Estimated by a model fitted to DFT

1. F-43m InP(110) on R-3m Cs2O(0001): ML-estimated r²SCAN+rVV10 ideal work of separation 0.32 J m⁻²
2. magnesium diboride (0001) [P6/mmm]/titanium dioxide (101) [P4₂/mnm] stack: ML-estimated r²SCAN+rVV10 (remark: this method failed a lab check: work of separation) ideal work of separation 2.27 J m⁻²